Learned estimates of DFT results for materials that may not exist (not simulated directly)

formula, symmetry, method, remark, result
Ta₃Ni₅Mo₄ (110), "P4/mbm, tetragonal", ML-r2SCAN, -, specific surface energy 2.9 J/m2
"R-3m RbSmS2(10-14) on R3m GeTe(11-20), fit 2", -, ML-r2SCAN+rVV10 with HSE06 band edges, 4f levels left out, VBM of the film relative to the substrate -1.5 eV
chromium(110)/ML gallium telluride contact, -, ML-r2SCAN+rVV10, -, rigid work of separation 1.3 J/m2
Zn₇Sn₂, "Cmmm, orthorhombic", ML-r2SCAN, -, ΔE_f 0.1 eV atom⁻¹